ML estimates for possibly hypothetical materials:

compound & space group & case & method & remark & result \\
\hline
TiCu2Zn9 & P6/mmm & - & ML-r2SCAN meta-GGA & - & ρ 7.54 g/cc \\
MnAlO$_{3}$ & Cmcm, No. 63 & - & ML-r2SCAN+U shifted to the HSE06 gap & - & n (E ∥ c, λ = 589 nm) 2.01 \\
LiCo$_{2}$Te$_{2}$ & I4/mmm, No. 139 & - & ML-r2SCAN meta-GGA & - & logarithmic volume derivative of the magnetic moment 0.64 \\
Ru2MnAlC & P4/mmm & - & ML-r2SCAN meta-GGA & - & C12 115 GPa \\
Th$_{4}$FeZn & P$\bar{1}$, No. 2 & - & ML-r2SCAN meta-GGA & - & shear-wave speed c$_{s}$ 1.42 km/s \\
Ag$_{8}$Cr$_{3}$O$_{12}$Br$_{2}$ & P6$_{3}$/m, No. 176 & - & ML-r2SCAN with spin–orbit coupling & - & r2SCAN E$_{g}$ w/ SOC 1.50 eV \\
Sc2CuAl & P4/mmm & - & ML-r2SCAN meta-GGA & - & formation energy with SOC -0.39 eV per atom \\
VCuSi$_{2}$ & P6$_{3}$/mmc, No. 194 & - & ML-r2SCAN meta-GGA & - & −ε$_{1}$/ε$_{2}$ at 633 nm 0.02 \\
Bi$_{14}$O$_{20}$(SO$_{4}$) & Cm, No. 8 & point defect Pb$_{Bi}$ & ML-r2SCAN, against HSE06's band edges & - & energy separation between the deepest defect level and the nearest band edge 1.13 eV \\
orthorhombic Ir$_{2}$Si(010)/hexagonal silicon nitride (10$\bar{1}$0) & - & - & ML-r2SCAN+rVV10 & - & minimum distance across the interface d$_{min}$ 1.78 Å \\
Ca$_{4}$MnFe$_{3}$O$_{12}$ & Im$\bar{3}$m, No. 229 & - & ML-r2SCAN+U & - & visible light transmittance of a 10 nm film 65.9 % \\
SrLaAgTe$_{2}$S & Cmcm, No. 63 & - & ML-HSE06 hybrid DFT & - & electronic polarizability 28.3 Å³ per formula unit \\
ordered Mn$_{4}$Al$_{0.5}$Ga$_{1.5}$Cu & Imm2, No. 44 & - & ML-r2SCAN meta-GGA & - & absorptive part of the interband relative permittivity at 1.25 eV 29.8 \\
Ca$_{2}$Rh$_{5}$Si$_{4}$ & Fmmm, No. 69 & - & ML-r2SCAN meta-GGA & - & reflectance at 633 nm 53.8 % \\
BaSr7Hf4Se16 & Pbam & - & ML-r2SCAN+rVV10 shifted to the HSE06 gap & - & α$_{direct}$ at λ = 589 nm 0.2 per μm \\
CsCl-type TbZn(110)/orthorhombic ScAlN$_{2}$(110) [wurtzite (10-10)], lattice match 2 & - & - & ML-r2SCAN+rVV10 & - & minimum distance across the interface d$_{min}$ 2.21 Å \\
monoclinic strontium metasilicate (10$\bar{1}$)/tetragonal terbium oxytelluride (103) & - & - & ML-r2SCAN+rVV10 & - & interface dipole potential step ΔV -0.35 eV \\
PtGa & Pnma, No. 62 & - & ML-r2SCAN meta-GGA & - & C66 68.2 GPa \\
SrSbON & P2$_{1}$/c, No. 14 & - & ML-r2SCAN meta-GGA & - & electron Fröhlich coupling constant 1.65 \\
KW$_{2}$O$_{5}$(AsO$_{4}$) & P2$_{1}$2$_{1}$2$_{1}$, No. 19 & point defect S$_{As}$ & ML-r2SCAN with HSE06 band edges & further charges may be stable & donor ionization energy (0/+1) 0.21 eV \\
GaSb$_{0.875}$As$_{0.125}$/Cd$_{0.8125}$Zn$_{0.1875}$Se heterostructure, (001) orientation, at the in-plane lattice constant of GaSb & - & - & ML-HSE06 with spin–orbit coupling & - & estimated band gap E$_{g}$ of the first layer 0.458 eV \\
LaNiTe & P6$_{3}$/mmc, No. 194 & - & ML-r2SCAN meta-GGA & - & bulk modulus (K) 75 GPa \\
PdBiP2 & C2/m & - & ML-r2SCAN meta-GGA & - & absorptive part of the interband relative permittivity at 1 eV 19.1 \\
Mg$_{3}$PtSi$_{3}$ & C2/m, No. 12 & - & ML-r2SCAN meta-GGA & - & absorptive part of the interband relative permittivity at 1.5 eV 14.7 \\